Surrogate-model predictions for known or invented materials (not first-principles results).

Crystal & Space group & System & Theory & Remark & Formation energy (charge +1, Fermi level at VBM) [eV] \\
\hline
CdS & F-43m & Pr on Cd's site, in the growth that favours it most & ML-r²SCAN with HSE06 band edges & further charges may be stable & -0.6 \\
platinum(II) sulfide & R$\bar{3}$m & missing sulfur atom, in the growth that favours it most & ML-r²SCAN with HSE06 band edges & further charges may be stable & 1.7 \\
MgBi$_{2}$S$_{4}$ (magnesium bismuth sulfide) & Fd$\bar{3}$m & antisite bismuth on the sulfur sublattice, in the growth that favours it most & ML-r²SCAN with HSE06 band edges & further charges may be stable & 0.8 \\
As$_{2}$OSr$_{4}$ & I4/mmm & barium-on-strontium substitution, in the growth that favours it most & ML-r²SCAN+rVV10 with HSE06 band edges & further charges may be stable & 0.3 \\
distrontium germanide & Pnma & lanthanum-on-strontium substitution, in the growth that favours it most & ML-r²SCAN with HSE06 band edges & further charges may be stable & -0.5 \\
ordered Zr$_{0.5}$Ti$_{0.5}$S$_{2}$ & P2/m & niobium-on-zirconium substitution, in the growth that favours it most & ML-r²SCAN+rVV10 with HSE06 band edges & further charges may be stable & -0.4 \\
Hg$_{2}$SSe$_{2}$Zn & Cmc2$_{1}$ & ruthenium-on-mercury substitution, in the growth that favours it most & ML-r²SCAN+rVV10 with HSE06 band edges & further charges may be stable & 1.3 \\
In2O3 & Pbcn & Fe on In's site, in the growth that favours it most & ML-r²SCAN with HSE06 band edges & further charges may be stable & -0.7 \\
MgIn$_{2}$SnAs$_{4}$ (magnesium indium tin arsenide) & I$\bar{4}$2m & missing tin atom, in the growth that favours it most & ML-r²SCAN+rVV10 with HSE06 band edges & further charges may be stable & 2.0 \\
strontium uranate & R$\bar{3}$m & antisite strontium on the uranium sublattice, in the growth that favours it most & ML-r²SCAN with HSE06 band edges & further charges may be stable & 4.2 \\
ordered ZnSe$_{0.5}$S$_{0.5}$ & P3m1 & lanthanum-on-zinc substitution, in the growth that favours it most & ML-r²SCAN with HSE06 band edges & further charges may be stable & -0.1 \\
Na2UF8 & #139 & vacancy on the Na sublattice, growth conditions giving the lowest defect formation energy & ML-r²SCAN with HSE06 band edges & further charges may be stable & 2.0 \\